cubic VN(100) contact to trigonal Te(10-10) | ML-r2SCAN+rVV10 with HSE06 band edges (remark: this method failed a lab check) | n-type barrier height 0.17 eV
fcc Pt(110) contact to monoclinic Li3TaO4(001) | ML-r2SCAN+rVV10 with HSE06 band edges (remark: this method failed a lab check) | n-type barrier height 2.88 eV
tetragonal Pt3Ge(101) contact to hexagonal SrIn2P2(0001) | ML-r2SCAN+rVV10 with HSE06 band edges (remark: this method failed a lab check) | n-type barrier height 0.96 eV
hexagonal Sc5Ge3(10-11) contact to cubic C(111) | ML-r2SCAN+rVV10 with HSE06 band edges (remark: this method failed a lab check) | n-type barrier height 4.14 eV
Cmcm NbB(010) on R-3c IrF3(10-11) | ML-r2SCAN+rVV10 with HSE06 band edges (remark: this method failed a lab check) | n-type barrier height 1.77 eV
fcc Cu(111) contact to rhombohedral GeSe(11-20) | ML-r2SCAN+rVV10 with HSE06 band edges (remark: this method failed a lab check) | n-type barrier height 0.65 eV
P213 RhSi(100) on P213 ZrOS(110) | ML-r2SCAN+rVV10 with HSE06 band edges (remark: this method failed a lab check) | n-type barrier height 1.04 eV
orthorhombic LaRh(001) contact to hexagonal CuScO2(11-20) | ML-r2SCAN+rVV10 with HSE06 band edges (remark: this method failed a lab check) | n-type barrier height 1.44 eV
orthorhombic Co2Si(100) contact to chalcopyrite CuAlTe2(110) | ML-r2SCAN+rVV10 with HSE06 band edges (remark: this method failed a lab check) | n-type barrier height 1.42 eV
face-centered cubic Ag(110) contact to antifluorite Li2O(111) | ML-r2SCAN+rVV10 with HSE06 band edges (remark: this method failed a lab check) | n-type barrier height 4.27 eV
hexagonal Mg(0001) contact to monoclinic CaTiSiO5(100) | ML-r2SCAN+rVV10 with HSE06 band edges (remark: this method failed a lab check) | n-type barrier height 0.32 eV
Pm-3m ScPt(111) on I-42d SiO2(001) | ML-r2SCAN+rVV10 with HSE06 band edges (remark: this method failed a lab check) | n-type barrier height 2.65 eV
orthorhombic ZrPtGe(100) contact to tetragonal InGaAs2(100) [zincblende (110)] | ML-r2SCAN+rVV10 with HSE06 band edges (remark: this method failed a lab check) | n-type barrier height 0.08 eV
Fd-3m Fe3O4(100) on P-4m2 AlGaAs2(100) [zincblende (110)] | ML-r2SCAN+rVV10 with HSE06 band edges (remark: this method failed a lab check) | n-type barrier height 0.99 eV
fcc Pd(111) contact to monoclinic LuNbO4(010) | ML-r2SCAN+rVV10 with HSE06 band edges (remark: this method failed a lab check) | n-type barrier height 1.27 eV
α-W(111) contact to rhombohedral Fe2O3(0001) | ML-r2SCAN+rVV10 with HSE06 band edges (remark: this method failed a lab check) | n-type barrier height 0.99 eV
P6/mmm TaB2(10-11) on P63mc ZnO(11-20) | ML-r2SCAN+rVV10 with HSE06 band edges (remark: this method failed a lab check) | n-type barrier height -0.03 eV
tetragonal Hf2Si(101) contact to antiperovskite Sr3BiN(110) | ML-r2SCAN+rVV10 with HSE06 band edges (remark: this method failed a lab check) | n-type barrier height 0.12 eV
rhombohedral PdCoO2(0001) contact to cubic Cs2SnCl6(100) | ML-r2SCAN+rVV10 with HSE06 band edges (remark: this method failed a lab check) | n-type barrier height 0.59 eV
α2-Ti3Al(0001) contact to rhombohedral Ba3W2O9(11-23) | ML-r2SCAN+rVV10 with HSE06 band edges (remark: this method failed a lab check) | n-type barrier height 0.54 eV
cubic LaRh2(100) contact to cubic HfPdSn(100) | ML-r2SCAN+rVV10 with HSE06 band edges (remark: this method failed a lab check) | n-type barrier height 0.28 eV
P63/mmc Ti(0001) on I-4 Cu2ZnSnS4(100) | ML-r2SCAN+rVV10 with HSE06 band edges (remark: this method failed a lab check) | n-type barrier height 0.44 eV
tetragonal MoSi2(110) contact to rhombohedral KNdTe2(0001) | ML-r2SCAN+rVV10 with HSE06 band edges (remark: this method failed a lab check; 4f levels left out) | n-type barrier height 1.72 eV
tetragonal TiGa3(001) contact to orthorhombic Sb2S3(100) | ML-r2SCAN+rVV10 with HSE06 band edges (remark: this method failed a lab check) | n-type barrier height 0.64 eV
anti-ThCr2Si2-type Gd2BiO2(101) contact to cubic CeO2(111) | ML-r2SCAN+rVV10 with HSE06 band edges (remark: this method failed a lab check; 4f levels left out) | n-type barrier height 0.73 eV
orthorhombic TiSi(110) contact to perovskite GdScO3(001) | ML-r2SCAN+rVV10 with HSE06 band edges (remark: this method failed a lab check; 4f levels left out) | n-type barrier height 2.73 eV
P63/mmc Re(0001) on I4/mmm Ba4Sb2O(001) | ML-r2SCAN+rVV10 with HSE06 band edges (remark: this method failed a lab check) | n-type barrier height -0.13 eV
tetragonal TiGa3(001) contact to cubic KBr(100) | ML-r2SCAN+rVV10 with HSE06 band edges (remark: this method failed a lab check) | n-type barrier height 1.66 eV
Fm-3m Au(111) on P63mc GaN(10-10) | ML-r2SCAN+rVV10 with HSE06 band edges (remark: this method failed a lab check) | n-type barrier height 1.51 eV
cubic VN(100) contact to cubic BaSe(100) | ML-r2SCAN+rVV10 with HSE06 band edges (remark: this method failed a lab check) | n-type barrier height 0.89 eV
P63/mmc PtSn(10-10) on P42/mnm MgF2(100) | ML-r2SCAN+rVV10 with HSE06 band edges (remark: this method failed a lab check) | n-type barrier height 2.45 eV
hexagonal Zn(0001) contact to hexagonal KSnAs(10-10) | ML-r2SCAN+rVV10 with HSE06 band edges (remark: this method failed a lab check) | n-type barrier height 0.94 eV